Surrogate-model predictions

formula  method  work per unit area to separate the interface into two free surfaces [J m-2]
BeO (10-10) grown on LaAsTe (001)  ML-estimated r2SCAN+rVV10  0.9
Pm-3m AuZn(111) on Pm-3m Ti3InN(111)  ML-estimated r2SCAN+rVV10  2.9